Calculated results with some random noise added

Formula, Space group, System, Theory, Remark, Result
rutile GeO2, -, B interstitial with charge +3, approximate r2SCAN, -, migration barrier (along [0 0 1]) 0.89 eV
Al2O3, R-3c, "migration of interstitial Pd, corundum, charge +2, unpaired electrons: 2", approximate r2SCAN, "If the spin changes on the way, to 0 unpaired electrons, the barrier in r2SCAN could be as low as 2.42 eV; If the spin changes on the way, to 0 unpaired electrons, the barrier in HSE06 could be as low as 2.41 eV", rate-limiting migration barrier (in all three dimensions) 2.89 eV
Ga2O3, -, "Ti on the Ga site paired with a Ga vacancy in the -2 charge state, β-phase", approximate HSE06, -, diffusion barrier (along [0 1 0]) 2.07 eV
cuprite Cu2O, -, +2 state of Mo in interstitial configuration, approximate HSE06, "The search reached its limit of time before it had tried every likely hop, so a lower path is likelier than usual", activation energy for migration (in all three dimensions) 0.91 eV
anatase titania, #141, "diffusion of interstitial vanadium, q=+5", approximate DFT-r2SCAN, -, migration barrier for 3D diffusion 1.88 eV
Y3Al5O12, Ia-3d, "mobile interstitial Au, q = -1, garnet", approximate r2SCAN, "r2SCAN's barrier changed by +0.37 eV from the smaller supercell to the larger, so it may not be converged in the cell's size; In r2SCAN a form with the displaced host atom further from the guest, or the host further rearranged, lies up to 0.9 eV below the lowest compact form", hopping barrier for long-range diffusion (in all three dimensions) 1.27 eV
Si, Fd-3m, "migration of interstitial W, diamond-cubic, charge +1, unpaired electrons: 1", approximate r2SCAN, "If the spin changes on the way, to 3 unpaired electrons, the barrier in r2SCAN could be as low as 2.05 eV; If the spin changes on the way, to 3 unpaired electrons, the barrier in HSE06 could be as low as 1.92 eV", rate-limiting migration barrier (in all three dimensions) 2.24 eV
MoS2, P63/mmc, "Zn interstitial carrying total charge 0, bulk 2H", approximate r2SCAN, -, long-range migration barrier (within the (0 0 1) plane) 0.59 eV
WS2, -, "Mn interstitial in charge state +2, bulk 2H, unpaired electrons: 5", approximate HSE06, -, hopping barrier for long-range diffusion (within the (0 0 1) plane) 0.66 eV
SiGe, F-43m, "Cu interstitial in charge state +1, ordered zinc-blende", approximate r2SCAN, "The lowest form's or the saddle's largest moves, in the smaller cell and then in HSE06, add up to over 0.8 Å, so HSE06's value is less sure", migration barrier (in all three dimensions) 0.28 eV
InP, F-43m, "molybdenum migration by the interstitial mechanism, zinc-blende, charge +1, unpaired electrons: 5", approximate HSE06, The test that the top is a first-order saddle didn't settle, diffusion barrier (in all three dimensions) 0.94 eV
ZnS, F-43m, "Cl_int with charge -1, zinc-blende", approximate r2SCAN, -, kinetic barrier to long-range diffusion (in all three dimensions) 0.51 eV